Properties predicted by machine learning (not simulated directly).

When Ni2Ga3/Ga2AsP(001) is calculated with ML-r²SCAN, the interfacial energy is 1.17 J m⁻².
When CeAuGa3 in I4mm is calculated with ML-r²SCAN, the ρ(300 K) is 29.9 uOhm cm.
We ran ML-r²SCAN on BaGaH5 in Pnma (300 K) and found that its monoisotopic lattice thermal conductivity is 1.43 W/m-K.
We ran ML-r²SCAN on the (10-2) surface of Nd5NSb4 in P21/m and found that its work function is 3.77 eV.
We ran ML-r2SCAN with HSE06's shift on a-Si-La-B-O-N (cation ratio Si:La:B = 74:16:10, N/(N+O) = 0.22) (remark: a learned potential made the glass; this method failed a lab check) and found that its predicted Tauc gap is 5.46 eV.
We ran ML-r2SCAN with HSE06 band edges on Pd on Y's site in YF3 in P-3c1 (remark: further charges may be stable) and found that its (0/-1) CTL above the VBM is 3.85 eV.
We ran ML-r²SCAN on BeAu on In2AsP(001) and found that its interfacial energy is 0.65 J m⁻².
We ran ML-r2SCAN+D3 on a-Si–Sb–Te–S (14 at.% Si, 14 at.% Sb, 27 at.% Te and 45 at.% S) (remark: a learned potential made the glass) and found that its formation energy E_f is -0.31 eV per atom.
We ran ML-HSE06 on Zn2MoO5 in Pnnm and found that its predicted electronic band gap is 3.84 eV.
When the (012) surface of Sr14Ir11N6 in Pmmn is calculated with ML-r2SCAN+rVV10, the work function is 2.72 eV.
We ran ML-r2SCAN with HSE06 band edges on La3Sn7/H-terminated diamond(111) (remark: this method failed a lab check) and found that its n-type Schottky barrier is 4.18 eV.
When Ag7NbS6 in P-43m is calculated with ML-r²SCAN, the mean κ_lat at 300 K with no phonon–isotope scattering (r2SCAN phonon BTE) is 0.34 W/m-K.